Estimates, from a fitted model

Columns: ML-estimated formation enthalpy [eV/atom]; ML-estimated volume per atom [Å³]
SmZn0.04Co0.96O2.982 = -2.60 10.6
Rb0.27Cs1.73TeBr6 = -1.20 36
Te7Se4 = -0.03 30
Cs9NbFeI3O7 = -1.89 32
EuBr3 = -2.03 30
Cr3N2 = -0.52 9.3
ZnSnS3 = -0.68 22
ScS2H = -1.43 19.0